Surrogate-model predictions

4H-SiC (P63mc), W_C-Co_i pair; ML-estimated HSE06 (remark: shallow levels aren't counted); ε(0/-1) − E_V: 3.01 eV
zinc-blende ZnSe, Fe interstitial with charge +3; ML-estimated HSE06; migration enthalpy: 0.71 eV
tetragonal ZrO2, Fe on Zr moving with a neighbouring V_Zr with charge -5; surrogate HSE06; long-range migration barrier: 2.83 eV
hexagonal La2O3 (P-3m1), C-on-O substitution and a single Sb atom replacing La on neighbouring sites; estimated HSE06; binding energy (attraction positive) for C_O(+2) + Sb_La(+2) → C_O–Sb_La(+4): 1.72 eV
wurtzite GaN, F on N's site next to interstitial Ga; ML-predicted HSE06 (remark: shallow levels aren't counted); transition level for +1/0 relative to the VBM: 3.02 eV
Al2O3, Cd on the Al site paired with a Al vacancy in charge state -3, θ-phase; surrogate r2SCAN; long-range migration barrier: 2.46 eV
rutile GeO2, substitutional Zr on the Ge sublattice beside Mg at a Ge site; estimated HSE06; binding energy, neutral complex from neutral partners: 0.38 eV
Hf0.5Zr0.5O2 in hafnia's polar orthorhombic form, with Hf and Zr in alternate (001) planes, complex of a N_O substitution and a Te_O substitution; surrogate HSE06; defect-pair binding energy for N_O(+3) + Te_O(+4) → N_O–Te_O(+7): 0.25 eV
C-type Y2O3, Cl_O substitution next to the yttrium vacancy; ML-predicted HSE06 (remark: shallow levels aren't counted); transition level above valence band (0/-2): 1.93 eV
bulk 2H-MoS2, Nb-on-Mo substitution directly beside substitutional Mg on the Mo site; surrogate HSE06; energy gain upon Mg_Mo(0) + Nb_Mo(-1) → Mg_Mo–Nb_Mo(-1): 0.22 eV
monoclinic HfO2 (P21/c), Ca_Hf-Ni_i complex; surrogate HSE06; binding energy of the pair in charge state +2: 1.02 eV
zinc-blende ZnS, nearest-neighbor pair of Cu on the Zn site and Be on the Zn site; surrogate HSE06; stabilization energy of the pair in Be_Zn(0) + Cu_Zn(-1) → Be_Zn–Cu_Zn(-1): 0.08 eV